These calculated values have been blurred a little, so none is exact

Crystal & Space group & System & Functional & Remark & Result \\
\hline
HfZrO4 & Pc & interstitial H next to interstitial H, an ordered alloy & approximate HSE & - & binding energy of the complex for H$_\text{i}$′ + H$_\text{i}^{•}$ ⇌ (H$_\text{i}$-H$_\text{i}$)$^{×}$ (positive means attraction) 0.54 eV \\
zircon-type hafnium(IV) silicate & - & Zr hopping between interstitial positions, q = +2 & approximate r²SCAN & - & energy barrier for migration along [0 0 1] 0.05 eV \\
monoclinic HfO2 & P21/c & Lu on Hf's site next to S on O's site & approximate HSE & the host may rearrange around Lu_Hf–S_O(+5); Lu_Hf–S_O(+5) may not be converged; a level of Lu_Hf–S_O may be missing & E(5+/3+) - E$_{VBM}$ 1.29 eV \\
4H-carborundum & P6$_{3}$mc, No. 186 & Al-Si pair (Al$_\text{Si}$–Si$_\text{C}$) & approximate HSE & - & binding energy of the complex for Al$_\text{Si}^{×}$ + Si$_\text{C}^{•}$ ⇌ (Al$_\text{Si}$-Si$_\text{C}$)$^{•}$ (positive means attraction) 1.31 eV \\
α-quartz germanium(IV) oxide & - & migration of the S$_\text{O}$–V$_\text{O}$ pair, q = +2 & approximate r²SCAN & - & energy barrier for migration along [0 0 1] 2.73 eV \\
fluorite-type calcium difluoride & - & Sb hopping between interstitial positions, q = +3 & approximate HSE & 4 of the search's elastic bands or relaxations gave no result, which could hide a lower path; r2SCAN's barrier changed by -0.60 eV from the smaller supercell to the larger, so it may not be converged in the cell's size & 3D migration barrier 2.1 eV \\
hexagonal boron nitride & - & N-Si pair (N$_\text{B}$–Si$_\text{B}$) & approximate HSE & the host may rearrange around N_B–Si_B(0) & E(+/0) - E$_{VBM}$ 2.69 eV \\
wurtzite gallium mononitride & P6$_{3}$mc, No. 186 & Fe-Li pair (Fe$_\text{Ga}$–Li$_\text{Ga}$) & approximate HSE & - & binding energy of the complex for Fe$_\text{Ga}^{×}$ + Li$_\text{Ga}^{×}$ ⇌ (Fe$_\text{Ga}$-Li$_\text{Ga}$)$^{×}$ (positive means attraction) 0.39 eV \\